Estimates for ideal, clean interfaces

Compound  Method  Remark  Work of separation [J/m^2]
monoclinic Ca₃WO₆(101̄) covered by rhombohedral Ba₃Nb₂O₈(011̄2)  ML-r2SCAN+rVV10  -  1.27
cubic Nb₃Ge(100) covered by orthorhombic Y₃Ge₄(001)  ML-r2SCAN+rVV10  -  2.94
interface between Mg(0001) and Ta₂C(011̄2)  ML-r2SCAN+rVV10  this method has passed no lab check, and failed one on pairs that react  2.57
I-43d Th3P4(110) on Fm-3m SrS(100)  ML-r2SCAN+rVV10  -  0.77
Ti(0001) on Li3PO4(110) (lithiophosphate structure)  ML-r2SCAN+rVV10  this method failed a lab check: a work of adhesion's change between two substrates  0.98
tetragonal BaNb₄O₆(001) covered by orthorhombic VB(010)  ML-r2SCAN+rVV10  -  4.6
tetragonal IrO₂(110) covered by TaN(101̄0) (P6̄m2)  ML-r2SCAN+rVV10  -  1.79
orthorhombic RuAl₂(101) covered by hexagonal Hf(101̄0)  ML-r2SCAN+rVV10  this method failed a lab check: work of separation  3.73
tetragonal CsN₃(101) covered by trigonal Sc₂C(011̄1)  ML-r2SCAN+rVV10  this method failed a lab check: work of separation  1.01
P-3m1 CaMg2N2(10-11) on Cmcm Sr2Ta2O7(010)  ML-r2SCAN+rVV10  -  0.78
orthorhombic YGe(001) covered by cubic InTe(100)  ML-r2SCAN+rVV10  -  1.05
cubic Co(111) covered by orthorhombic Pd₇Se₄(010)  ML-r2SCAN+rVV10  -  2.65
Pnma ZrGe(001) on Pm-3m NbRh3(110)  ML-r2SCAN+rVV10  -  3.69
R-3m Sr2NBr(10-14) on P42/mnm MgSb2O6(101)  ML-r2SCAN+rVV10  -  1.45
orthorhombic CuSe₂(101) covered by tetragonal IrO₂(110)  ML-r2SCAN+rVV10  -  1.26
cubic Fe(110) covered by hexagonal Co(0001)  ML-r2SCAN+rVV10  -  5.33
P4/mmm MnIr(112) on I4/mmm Hf3Te2(001)  ML-r2SCAN+rVV10  -  1.29
monoclinic V₂Se₉(110) covered by rhombohedral CaSnO₃(011̄2)  ML-r2SCAN+rVV10  -  0.97
Fm-3m LaMg3(100) on Fm-3m LaSb(100)  ML-r2SCAN+rVV10  -  1.19
monoclinic GdTaO₄(010) covered by orthorhombic Ag₂BaSnS₄(010)  ML-r2SCAN+rVV10  -  0.52
Ca(111) on Sc2Si2O7(110) (thortveitite structure)  ML-r2SCAN+rVV10  this method failed a lab check: a work of adhesion's change between two substrates  1.13
Cu(111) on Ta2Si(101) (CuAl2 structure)  ML-r2SCAN+rVV10  this method has passed no lab check, and failed one on pairs that react  3.47
cubic ZnS(110) covered by cubic MgSc₂S₄(110)  ML-r2SCAN+rVV10  -  0.62
orthorhombic Cr₃C(011) covered by cubic Li(100)  ML-r2SCAN+rVV10  -  2.5
interface between AgMg(110) and WO₃(001)  ML-r2SCAN+rVV10  this method failed a lab check: a work of adhesion's change between two substrates  1.43
cubic Na₂S(111) covered by cubic Pd(110)  ML-r2SCAN+rVV10  this method failed a lab check: work of separation  1.32
P-3m1 MgCl2(0001) on P63/mmc YCuO2(11-20)  ML-r2SCAN+rVV10  -  0.35
tetragonal SrO₂(001) covered by cubic Co₂FeAl(100)  ML-r2SCAN+rVV10  this method failed a lab check: work of separation  3.34
cubic GeTe(111) covered by rhombohedral GaGeTe(0001)  ML-r2SCAN+rVV10  -  0.41
rhombohedral B(011̄2) covered by tetragonal HfSiS(001)  ML-r2SCAN+rVV10  this method failed a lab check: work of separation  1.85
monoclinic Te₂O₅(101̄) covered by cubic Al(110)  ML-r2SCAN+rVV10  this method failed a lab check: work of separation  2.99
P-6m2 ZrTe(10-10) on C2221 Y3TaO7(110)  ML-r2SCAN+rVV10  this method failed a lab check: work of separation  0.63